ML-r2SCAN+rVV10 shifted to the HSE06 gap predicts that K3Ac2LuSe6 (space group C2/m) has a refractive index n (λ = 589 nm) of 2.33.
ML-r2SCAN+rVV10 shifted to the HSE06 gap gives germanium selenide (space group I4/m) a refractive index n (λ = 589 nm) of 4.07.
ML-r2SCAN+U shifted to the HSE06 gap predicts that AgZnSiO5B (space group C2/c) has a refractive index n (λ = 589 nm) of 1.72.
ML-r2SCAN+U shifted to the HSE06 gap gives VGa3O6 (space group R3) a refractive index n (λ = 589 nm) of 2.01.
ML-r2SCAN shifted to the HSE06 gap gives Sr2SbOF5 (space group C2) a refractive index n (λ = 589 nm) of 1.69.
ML-r2SCAN shifted to the HSE06 gap predicts that MgCr2V2S8 (space group Imm2) has a refractive index n (λ = 589 nm) of 3.15.
ML-r2SCAN+rVV10 shifted to the HSE06 gap predicts that C7H7PO (space group P21/c) has a refractive index n (λ = 589 nm) of 1.84.
ML-r2SCAN+rVV10 shifted to the HSE06 gap predicts that HfK4Te4 (space group P42/nmc) has a refractive index n (λ = 589 nm) of 2.23.
ML-r2SCAN+rVV10 shifted to the HSE06 gap gives MoOI4 (space group P21/c) a refractive index n (λ = 589 nm) of 3.09.
ML-r2SCAN shifted to the HSE06 gap predicts that ZnRbP (space group P63/mmc) has a refractive index n (λ = 589 nm) of 3.00.
ML-r2SCAN+rVV10 shifted to the HSE06 gap predicts that NaSnAuS2 (space group P2/c) has a refractive index n (λ = 589 nm) of 3.04.
ML-r2SCAN+rVV10 shifted to the HSE06 gap predicts that W2LiO4IBr4 (space group P-1) has a refractive index n (λ = 589 nm) of 2.81.